Approximate values from a learned model for possibly hypothetical materials (not first-principles results).

Formula & Symmetry & Functional & Result \\
\hline
K$_2$TiTe$_3$ & No. 36 & ML-r2SCAN+rVV10 & direction-averaged phonon thermal conductivity of the isotopically pure crystal at 300 K from the Boltzmann transport equation with r2SCAN 0.48 W/m·K \\
Ca$_3$Cu$_8$Sn$_2$O$_{15}$ & No. 166 & ML-r2SCAN+rVV10 & bulk modulus 125 GPa \\